Estimates for ideal, clean interfaces

We ran ML-estimated r²SCAN+rVV10 on monoclinic SrGa4O7(110) with a cubic Al(110) overlayer (remark: this method failed a lab check: work of separation) and found that its ideal work of separation is 1.92 J/m².

We ran ML-estimated r²SCAN+rVV10 on cubic ZrO2(111) with a cubic HoTl(100) overlayer (remark: this method failed a lab check: work of separation) and found that its ideal work of separation is 1.87 J/m².

When P4/mmm CoPt(001) on Pm-3m ScPt3(100) is calculated with ML-estimated r²SCAN+rVV10, the ideal work of separation is 4.05 J/m².

When tetragonal SrMoO4(101) with a cubic ScRh3(100) overlayer is calculated with ML-estimated r²SCAN+rVV10 (remark: this method failed a lab check: work of separation), the ideal work of separation is 0.99 J/m².

When cubic ZrO2(111) with a tetragonal YPO4(100) overlayer is calculated with ML-estimated r²SCAN+rVV10, the ideal work of separation is 1.5 J/m².

When W(110) on C-terminated antiperovskite-type Ti3AlC(001) is calculated with ML-estimated r²SCAN+rVV10 (remark: this method has passed no lab check, and failed one on pairs that react), the ideal work of separation is 4.71 J/m².

When orthorhombic ScSi(111) with a hexagonal YCu5(10-10) overlayer is calculated with ML-estimated r²SCAN+rVV10, the ideal work of separation is 2.6 J/m².

We ran ML-estimated r²SCAN+rVV10 on Ni(111) on V2O5(001) (shcherbinaite structure) (remark: this method failed a lab check: a work of adhesion's change between two substrates) and found that its ideal work of separation is 1.29 J/m².

When Fm-3m CaTe(100) on Fm-3m NiO(100) is calculated with ML-estimated r²SCAN+rVV10, the ideal work of separation is 0.66 J/m².

We ran ML-estimated r²SCAN+rVV10 on tetragonal Ba2Nb5O9(001) with an orthorhombic Nb2C(100) overlayer and found that its ideal work of separation is 2.57 J/m².

We ran ML-estimated r²SCAN+rVV10 on cubic Pd(110) with a cubic NbC(100) overlayer and found that its ideal work of separation is 2.97 J/m².

We ran ML-estimated r²SCAN+rVV10 on orthorhombic CuTe(001) with a hexagonal NbAu2(10-10) overlayer and found that its ideal work of separation is 2.11 J/m².